Estimates from a network trained on simulations for materials that may not exist (not calculations):

ML-r²SCAN shifted to the HSE06 gap predicts that monoclinic RhGeF7 (space group P2_1, monoclinic) has an Abbe coefficient of 29.7.

ML-r²SCAN gives tetragonal LaY2ZnN (space group P4/mmm, tetragonal) an elastic stiffness constant C66 of 47.9 GPa.